Predictions of a model fitted to DFT for materials that may not exist (not simulated directly)

formula & method & remark & work of separation [J/m²] \\
\hline
tetragonal SrHCl(001) covered by rhombohedral KYS2(0001) & ML-r2SCAN+rVV10 & this method failed a lab check & 0.14 \\